Machine-learning estimates, not calculations

Within estimated r2SCAN, interstitial I carrying total charge -1 in HfZrO4 (space group Pc) (ordered ferroelectric) is found to have a migration enthalpy of 1.15 eV.
Within ML-estimated HSE06, a complex of calcium replacing a silicon atom and a vacancy on the zirconium site in zircon-type ZrSiO4 (remark: shallow levels aren't counted) is found to have an energy of the -2/-4 transition below the conduction band bottom of 3.83 eV.
La substituting for Mo immediately neighbouring one La atom in place of a host Mo atom in 2H-MoS2 (space group P63/mmc) was studied in ML-HSE06 (remark: shallow levels aren't counted), where its CBM-referenced depth of ε(+1/0) equals 1.33 eV.
Nb substituting for Ge immediately neighbouring the Al_Ge substitutional defect in alpha-quartz GeO2 (space group P3121) was studied in ML-predicted HSE06 (remark: shallow levels aren't counted), where its (+1/0) level measured from the valence band maximum equals 0.8 eV.
A nearest-neighbor pair of a N interstitial and a C atom occupying an O site in low quartz (SiO2) was studied in surrogate HSE06 (remark: shallow levels aren't counted), where its E(+3/+2) − E_VBM equals 0.5 eV.
The F_Te-Sn_Cd complex in zinc-blende CdTe (space group F-43m) was studied in ML-estimated HSE06 (remark: shallow levels aren't counted), where its +1/-1 charge-state transition energy above the VBM equals 1.44 eV.
Within ML-estimated HSE06, an extra Be atom between lattice sites next to a single As atom replacing O in HfSiO4 (space group I41/amd) (remark: shallow levels aren't counted) is found to have a transition level above valence band (-1/-3) of 7.08 eV.
Within ML-predicted HSE06, a complex of a C substitutional on O and an interstitial vanadium atom in bixbyite Sc2O3 is found to have a complex binding energy ((C_O-vanadium_i)× from C_O′′ + vanadium_i••, energy cost of separating the pair) of 2.61 eV.
Within surrogate HSE06, the nearest-neighbour configuration of an interstitial Li atom and N occupying one P site in zinc-blende GaP (space group F-43m) (remark: shallow levels aren't counted) is found to have a ε(+1/-1) measured down from the conduction band edge of 0.11 eV.
Within ML-predicted HSE06, interstitial Co next to interstitial Li in monoclinic HfO2 (space group P21/c) is found to have a binding energy for E_F pinned at the conduction band's bottom of 0.25 eV.
Within ML-predicted HSE06, the N-on-O substitution and the Fe-on-Zn substitution side by side in wurtzite ZnO is found to have an energy released by the reaction Fe_Zn(+1) + N_O(0) → Fe_Zn–N_O(+1) of 0.8 eV.
Mobile interstitial Se in charge state -2 in hexagonal La2O3 was studied in ML-r2SCAN, where its migration barrier equals 1.06 eV.